Estimated by a model fitted to DFT

Task: estimate the surrogate r2SCAN result for migration of the palladium interstitial in zinc-blende aluminium arsenide (space group F-43m) (q = 0).
Answer: migration barrier 0.44 eV

Q: What does ML-predicted r2SCAN give for migration of the molybdenum interstitial in zinc-blende gallium monophosphide (space group F-43m) (q = +2)?
A: The migration barrier is 1.33 eV.

Q: What does surrogate r2SCAN give for migration of the barium interstitial in garnet Y₃Al₅O₁₂ (space group Ia-3d) (q = +2)?
A: The migration barrier is 1.27 eV.

Task: estimate the ML-predicted r2SCAN result for Cr migration by the vacancy mechanism in Ru (space group P63/mmc) (hcp, on Ru's site, paired with a vacancy of Ru).
Answer: migration barrier 2.16 eV

Task: estimate the ML-r2SCAN result for Mn migration by the interstitial mechanism in SnO2 (space group P42/mnm) (rutile, charge +4).
Answer: migration barrier 1.19 eV

Q: What does surrogate HSE06 give for the gallium–vacancy pair moving on the germanium sublattice in diamond-cubic germanium (space group Fd-3m) (q = -1)?
A: The migration barrier is 0.98 eV.

Task: estimate the ML-estimated r2SCAN result for I migration by the vacancy mechanism in TiC (space group Fm-3m) (rock-salt, on Ti's site, paired with a vacancy of Ti).
Answer: migration barrier 5.21 eV

Task: estimate the ML-HSE06 result for N migration by the interstitial mechanism in CdTe (space group F-43m) (zinc-blende, charge -2).
Answer: migration barrier 1.2 eV